Output of a DFT surrogate for materials that may not exist.

Formula, Symmetry, System, Theory, Ionization potential (IP) [eV]
Cs2Pb4S7 (01-1), P-1, from the bulk band edges, ML-HSE06, 4.79
Y2MoO6 (131), Cmce, from the bulk band edges, ML-r²SCAN, 6.75
BaZnSnS4, Ama2, "(011) surface, from the bulk band edges", ML-r²SCAN+rVV10, 6.27
NaLiBe2As2, P4/nmm, "(100) surface, from the bulk band edges", ML-r²SCAN, 4.17
Cs2Ga24Bi2P2O43 (001), P-1, from the bulk band edges, ML-HSE06, 4.57
BaNa2SiSe4, I-42m, "(101) surface, from the bulk band edges", ML-HSE06, 4.50
BaCr3O10 (10-2), P2_1/c, from the bulk band edges, ML-HSE06, 8.88
Sr2MgBiP (10-1), P2_1/m, from the bulk band edges, ML-r²SCAN+rVV10, 3.38
CuInSi2As4, I-4, "(100) surface, from the bulk band edges", ML-r²SCAN, 4.87
CaHfV2O8 (101), C2/m, from the bulk band edges, ML-HSE06, 8.67
Ge2TcO6 (120), Pbcn, from the bulk band edges, ML-r²SCAN, 7.07
ordered Ge0.625Si0.375O2 (130), Cmmm, from the bulk band edges, ML-HSE06, 9.07
AgBBr4 (102), I-4, from the bulk band edges, ML-r²SCAN+rVV10, 6.92
CdGa2GeAs4, I-42m, "(001) surface, from the bulk band edges", ML-HSE06, 4.97
LiZnAsO4 (100), Pnma, from the bulk band edges, ML-r²SCAN, 6.49
BaLaPS (11-20), R3m, from the bulk band edges, ML-HSE06, 3.95